Formula & Symmetry & System & Theory & Remark & Result \\
\hline
TaCrAs2 & P63/mmc & - & ML-PBEsol & - & bulk modulus B_0 159 GPa \\
PdBa2Na & C2/m & - & ML-r2SCAN & - & bulk modulus B_0 11.2 GPa \\
CsCaCd3InSe6S3 & P-1 & N on S's site & ML-r2SCAN+rVV10 with HSE06 band edges & further charges may be stable & E(-/0) - E_VBM 0.92 eV \\
non-crystalline 58Al2O3·21.8SiO2·10.1La2O3·10.1HfO2 & - & - & ML-r2SCAN+rVV10 & a learned potential made the glass & formation energy -3.30 eV per atom \\
Hf2YCsO6 & P-31m & V_Hf^0, Hf-rich regime & ML-r2SCAN & - & energy of formation 15.45 eV \\
Hf3Mn5(221) slab & Cmmm & - & ML-RPBE & - & energy of hydrogen adsorption with the revised Perdew–Burke–Ernzerhof (RPBE) functional -0.84 eV \\
S-doped Rh at 550 K & - & - & ML-r2SCAN & - & ΔG_seg at grain boundaries -1.58 eV \\
P21/c HfO2(11-1) on Fd-3m Ge(111) & - & - & ML-r2SCAN+rVV10 with HSE06 band edges & - & band offset VBM(HfO2) − VBM(Ge) -3.94 eV \\
K2SiCl4F2 & P21/m & - & ML-HSE06 & - & predicted VBM–CBM gap 6.58 eV \\
In2Sc & P6222 & vacancy-mediated In self-diffusion, path: the easiest & ML-r2SCAN on a learned potential's paths & - & diffusion energy barrier 0.42 eV \\
BiBa3Sb2O9(02-21) slab & P-3m1 & - & ML-r2SCAN & - & workfunction 3.27 eV \\
GdSb(100) [Fm-3m]/MgS(100) [Fm-3m] & - & - & ML-r2SCAN+rVV10 & this method failed a lab check & work of separation 0.54 J/m^2 \\
AgSbF6(110) [Ia-3] on ZnCr2O4(110) [Fd-3m], fit 2 & - & - & ML-r2SCAN+rVV10 with HSE06 band edges & - & band offset VBM(AgSbF6) − VBM(ZnCr2O4) -1.21 eV \\
Os2K2N2Cl5O2F5(010) slab & P-1 & from the bulk band edges & ML-r2SCAN & - & ionization potential (IP) 6.36 eV \\
SrCa2AgF9 & I4/mmm & - & ML-r2SCAN & - & predicted VBM–CBM gap 1.21 eV \\
AgNb2Ta2LiO11 & Amm2 & - & ML-r2SCAN+U & - & formation enthalpy -2.76 eV per atom \\
BaXe5F22As2 & Fmmm & - & ML-r2SCAN & without LO-TO splitting & top zone-centre optical mode 700 1/cm \\
Zn4OSe2S & I-42m & Ni_Zn, in the growth regime where the defect forms most readily & ML-r2SCAN+rVV10 with HSE06 band edges & further charges may be stable & formation energy (E_F = E_g/2) 0.66 eV \\
C4H16Ga2MnN4S4 & C2/c & - & ML-r2SCAN+rVV10 & - & predicted VBM–CBM gap 2.61 eV \\
ordered Mg0.375Cd0.375Hg0.25Te0.125Se0.75S0.125 & P21/c & - & ML-r2SCAN+rVV10 & - & formation enthalpy -0.84 eV per atom \\
CdKLiCl4 & P21/m & - & ML-r2SCAN+rVV10 & - & hole effective mass m_h* 1.93 m_0 \\
zinc telluride (ZnTe) & P63mc & Te_Zn & ML-r2SCAN+rVV10 with HSE06 band edges & further charges may be stable & E(-/0) - E_VBM 1.41 eV \\
Nb2Be4Ca2Te7(001) slab & Pmmm & - & ML-r2SCAN & - & r²SCAN adsorption energy of CO -0.78 eV \\
Zn3NiNb2 & R-3m & - & ML-r2SCAN+rVV10 & - & bulk modulus B_0 172 GPa \\